# Surrogate-model predictions for possibly hypothetical materials (not simulated directly)

## largely disordered Y3Ti gate electrode on amorphous Al2O3
ML-DFT (r2SCAN) results
remark: a learned potential made the glass; this method failed a lab check
effective work function: 3.3 eV

## crystalline Mo3WC4 gate electrode on amorphous HfO2, with 2 O/nm² at the interface
ML-DFT (r2SCAN) results
remark: a learned potential made the glass; this method failed a lab check
effective work function: 4.9 eV